Estimates, from a fitted model

Lab notebook, p. 12: CsY(SeO3)Cl2, ML-estimated refractive index = 1.6
Reminder to self: ML-estimated refractive index of BaNdAlO4 = 1.92.
Similarly, the ML-estimated refraction index of Ba3V6Pb4O8F28 is 1.76.